These calculated values have been blurred a little, so none is exact

Formula & Symmetry & System & Theory & Remark & Complex binding energy for (Ca_Hf-Y_Hf)^{-1} formed from Ca_Hf^{0} + Y_Hf^{-1} (energy cost of separating the pair) [eV] \\
\hline
monoclinic HfO2 & P21/c & Ca on Hf's site next to Y on Hf's site & approximate hybrid DFT (HSE06) & the host may rearrange around Ca_Hf–Y_Hf(-1); the host may rearrange around Ca_Hf(0) & 0.09 \\